# Estimates from a network trained on simulations for known or invented materials (not first-principles results)

[ML-r²SCAN] CoNi₃ [P4/nmm, tetragonal]: B_0 = 220 GPa